Cd8GeSn2As2Te7 in Pmm2 | ML-r2SCAN meta-GGA | average LTC at 300 K excluding isotope scattering, from r2SCAN Boltzmann transport calculations 2.43 W/(m·K)
a-B11Co11Mo78 | ML-r2SCAN meta-GGA (remark: a learned potential made the glass) | E_form 0.22 eV per atom
CaLaH3F2 in P-4m2, point defect Vac_F | ML-HSE06 hybrid DFT (remark: further charges may be stable) | (+/0) level relative to the valence band maximum 2.70 eV
tetragonal PbTiO3(100) on MgBe2N2(10-11) | ML-r2SCAN+rVV10 (remark: this method failed a lab check) | W_sep 1.87 J m-2
junction between K0.5Na0.5TaO3 and BaZr0.5Ti0.5O3 grown on LaScO3(001) | an ML model of a dielectric-dependent hybrid+SOC (remark: this method failed a lab check) | CBO (BaZr0.5Ti0.5O3 − K0.5Na0.5TaO3) 0.35 eV
BaCa2Pd9 in R-3m | ML-r2SCAN meta-GGA | predicted energy band gap 0.00 eV
amorphous SiO2/HfO2 with an oxide layer of 75% Ga and 25% B | ML-r2SCAN meta-GGA (remark: a learned potential made the glass; this method failed a lab check; the HfO2 is largely crystalline) | threshold voltage shift 0.097 V
amorphous Sr0.8Sc0.2O0.94N0.1 on monolayer WSe2 | ML-r2SCAN with hybrid band edges (remark: a learned potential made the glass; this method failed a lab check) | ΔE_c (barrier for electrons) 2.20 eV
Zn(0001) on YF3(001) (β-YF3 structure) | ML-r2SCAN+rVV10 with HSE06 band edges | n-type Schottky barrier 4.16 eV
NaScSnO4 in R3 | ML-HSE06 hybrid DFT | predicted energy band gap 4.68 eV
Zr3Zn11GePt12Rh9 in P4/mmm | ML-r2SCAN meta-GGA | predicted energy band gap 0.00 eV
C16H16BrNO in P2_1 | ML-HSE06 hybrid DFT | predicted energy band gap 4.22 eV
amorphous Si91Sc9 oxynitride with 65% N | ML-r2SCAN+rVV10 (remark: a learned potential made the glass) | Young's modulus E 187 GPa
non-crystalline Al0.7Si0.15Ta0.15O1.725 | ML-r2SCAN meta-GGA (remark: a learned potential made the glass) | predicted band gap including tail states 3.98 eV
Co2GaO4 in Imma, neutral point defect Vac_O, O-rich conditions | ML-r2SCAN meta-GGA | E_form 4.36 eV
Ba14Zr7Sn7PdO44 in R-3, (3-2-12) facet, from the bulk band edges | ML-HSE06 hybrid DFT | ionisation energy 6.25 eV